Estimates, from a fitted model

# ML-estimated band gap [eV]; ML-estimated energy of formation [eV/atom]; ML-estimated highest Γ-point phonon frequency [cm⁻¹]
BiOBr0.9I0.1 (P4/nmm): 2.29, -1.16, 486
BaZrS1.54Se1.46: 1.45, -2.01, 364
Fe0.92Cr1.08O3: 1.75, -2.07, 663
Rb₂Cd₃As₂O₉: 3.61, -1.68, 882
BAs₀.₁₅Sb₀.₈₅: 1.47, 0.11, 680
YC₈NO₈: 3.76, -1.08, 2210
RbIn₃S₅: 2.48, -0.94, 367
Cr2Fe0.98Sb0.02Se4: 0.57, -0.60, 287
BaAg₂SnTe₄: 0.88, -0.64, 188
Na₄SiSe₁.₂O₂.₈: 3.76, -2.09, 877
CsHgSb: 0.48, -0.41, 145
RbTa(SiO₃)₃: 5.68, -3.05, 1165
Ba₃Nd₀.₆Tb₁.₄O₅Cl₂: 4.69, -3.35, 578
KAsTe5: 1.02, -0.30, 224
Ag₃Mo₇O₁₉ (No. 176): 1.58, -1.68, 893
InGa₀.₉₅B₀.₀₅CuS₃.₅: 1.99, -0.73, 472
Mn₂Si₀.₀₅Ge₀.₉₅O₄: 3.85, -2.09, 803
Cu0.892Ga5.503Se7.455S0.15: 1.94, -0.74, 311
EuAg2GeSe4: 1.76, -0.79, 268
BiCu₂AsO₆: 2.39, -1.20, 883
GdB(TaO₄)₂: 4.87, -3.23, 1176
LiCdSb: 0.62, -0.44, 231
MgAg₂GeSe₄: 1.85, -0.54, 309
Li₂Al₁.₅₆In₀.₄₄GeS₆: 3.66, -1.12, 508